Throughout this document, values are a machine-learned model's estimates of what the named functional would produce, not calculations or measurements. Some random noise has been added.

This section concerns one Se atom in place of a host Si atom at the plane of contact between Hf and SiGe(001) (remark: an idealized interface), whose solute segregation energy (energy with the dopant at its preferred interface site less that with it in the semiconductor) in ML-predicted r2SCAN is -3.4 eV.
Within the ML-predicted r2SCAN approximation, the segregation energy per dopant atom for a substitutional Se atom located at the Si(001)/Pt3In boundary (remark: an idealized interface) takes the value -1.9 eV.
For In substituting for Si at the boundary between Si(001) and a film of amorphous Si0.9Ge0.1O2 (remark: an idealized interface; a learned potential made the glass), the interfacial dopant segregation energy expected from ML-predicted r2SCAN is -0.85 eV.
Modelling an interstitial Pt atom at the interface of Ti3Sb (relaxed from COD 1531827) on Si(001) (remark: an idealized interface) with ML-predicted r2SCAN, one finds that the best-site segregation energy (interface minus semiconductor interior) is -2.90 eV.
With ML-predicted r2SCAN, the dopant segregation energy (positive if the dopant prefers the semiconductor interior to every interface site) for the As_Si substitutional defect at the interface between Ti2Pd and Si(110) (remark: an idealized interface) is -1.8 eV.
If ML-predicted r2SCAN is used for the Sc interstitial at the Nb3Rh/Si(001) interface (remark: an idealized interface), the resulting dopant segregation energy (positive if the dopant prefers the semiconductor interior to every interface site) is about -2.50 eV.
Here the dopant segregation energy (best interface site relative to the semiconductor interior, negative if the interface is preferred) for IrGe on Si(111) with the Hf interstitial at the interface (remark: an idealized interface) is given by ML-predicted r2SCAN as -3.88 eV.
Based on ML-predicted r2SCAN, the segregation energy (negative when the best interface site is more stable than a site inside the semiconductor) for the LaSe/SiGe(001) interface with the vanadium interstitial (remark: an idealized interface) is estimated at -1.8 eV.
Density functional theory with ML-predicted r2SCAN puts the interface segregation energy for In occupying one Si site at the interface of Si(110) with an overlayer of ZrC (rock salt) (remark: an idealized interface) at -1.40 eV.
